Within ML-r2SCAN+rVV10 with HSE06 band edges, the Li2AgSb (110) [F-43m]/MgO (100) [Fm-3m] interface is found to have a valence-band edge of Li2AgSb above that of MgO of 4.2 eV.

the BaBiO3 (10-1) [C2/m]/CaGe2O5 (10-1) [P-1] interface was studied in ML-r2SCAN+rVV10 with HSE06 band edges, where its valence-band edge of BaBiO3 above that of CaGe2O5 equals 2.2 eV.

Within ML-r2SCAN+rVV10 with HSE06 band edges, the CaO (100) [Fm-3m]/InAs (110) [F-43m] interface is found to have a valence-band edge of CaO above that of InAs of -1.7 eV.

Within ML-r2SCAN+rVV10 with HSE06 band edges, the ZnS (110) [F-43m]/SnS (100) [Pnma] interface is found to have a valence-band edge of ZnS above that of SnS of -1.6 eV.

the MnSe (100) [Fm-3m]/B6O (01-12) [R-3m] interface was studied in ML-r2SCAN+rVV10 with HSE06 band edges, where its valence-band edge of MnSe above that of B6O equals 0.4 eV.

the Sb2Se3 (100) [Pnma]/Ga2O3 (01-12) [R-3c] interface was studied in ML-r2SCAN+rVV10 with HSE06 band edges, where its valence-band edge of Sb2Se3 above that of Ga2O3 equals 2.4 eV.

Within ML-r2SCAN+rVV10 with HSE06 band edges, the ScAl3N4 (010) [Cm] [wurtzite (11-20)]/FeF2 (101) [P4_2/mnm] interface is found to have a valence-band edge of ScAl3N4 above that of FeF2 of -1.2 eV.

Within ML-r2SCAN+rVV10 with HSE06 band edges, the BaSiO3 (001) [P2_12_12_1]/Ca4Bi2O (001) [I4/mmm] interface is found to have a valence-band edge of BaSiO3 above that of Ca4Bi2O of -4.9 eV.

the InNbO4 (010) [P2/c]/CaIn2P2 (10-10) [P6_3/mmc] interface was studied in ML-r2SCAN+rVV10 with HSE06 band edges, where its valence-band edge of InNbO4 above that of CaIn2P2 equals -4.2 eV.

Within ML-r2SCAN+rVV10 with HSE06 band edges, the ZrO2 (100) [P4_2/nmc]/PdS (101) [P4_2/m] interface is found to have a valence-band edge of ZrO2 above that of PdS of -2.1 eV.

the SrCaSi (100) [Pnma]/Ga2Te5 (100) [I4/m] interface was studied in ML-r2SCAN+rVV10 with HSE06 band edges, where its valence-band edge of SrCaSi above that of Ga2Te5 equals 0.7 eV.

the ZrO2 (001) [P4_2/nmc]/Th2N2Te (101) [I4/mmm] interface was studied in ML-r2SCAN+rVV10 with HSE06 band edges, where its valence-band edge of ZrO2 above that of Th2N2Te equals -4.3 eV.

the Ca2Ge (001) [Pnma]/MgB4 (100) [Pnma] interface was studied in ML-r2SCAN+rVV10 with HSE06 band edges, where its valence-band edge of Ca2Ge above that of MgB4 equals -0.4 eV.

the BAs (110) [F-43m]/SrZn2As2 (10-11) [P-3m1] interface was studied in ML-r2SCAN+rVV10 with HSE06 band edges, where its valence-band edge of BAs above that of SrZn2As2 equals -0.8 eV.

Within ML-r2SCAN+rVV10 with HSE06 band edges, the BiS2 (10-1) [C2/m]/Si (111) [Fd-3m] interface is found to have a valence-band edge of BiS2 above that of Si of -0.4 eV.

Within ML-r2SCAN+rVV10 with HSE06 band edges, P63/mmc MoTe2(0001) on C2/c SrSiO3(11-1) is found to have a valence-band edge of MoTe2 above that of SrSiO3 of 3.0 eV.